Estimates, from a fitted model

Columns: ML-estimated Debye temperature [kelvins]; ML-estimated compression modulus [GPa]
CaGa2P3, 375, 67
Sr2CuTe0.09W0.91O6, 362, 140
Y2Si4Mo3, 479, 160
AgCu3Ru4O12, 469, 220
Rh3CoSi4 (R3), 480, 210
Tb2Te3, 203, 54
DyLi2Bi2Se2O4, 245, 61
La4O4NMo2, 324, 130
LaCuAs2, 276, 90
NbPt2N (Fm-3m), 264, 280
Rb2HfAs2, 148, 22
PdPtSe2 (P63/mmc), 196, 110
C1.4Fe0.6, 736, 220
ErCu2Sn2, 252, 90
DyFe2Bi5, 159, 65
V0.82Ta0.18, 314, 170